Machine-learning estimates for materials that may not exist (not first-principles results)

## RhNb5 (I4/mcm, no. 140)
ML-DFT (r2SCAN) results
reflectance at 450 nm: 61 %

## GaRh5Zn2 (Immm, no. 71)
ML-DFT (r2SCAN) results
reflectance at 450 nm: 62 %

## TiAgAu (Pnma, no. 62)
ML-DFT (r2SCAN) results
reflectance at 450 nm: 47 %

## Ca7Ga5Ni6As11Pd14 (R3c, no. 161)
ML-DFT (r2SCAN) results
reflectance at 450 nm: 45 %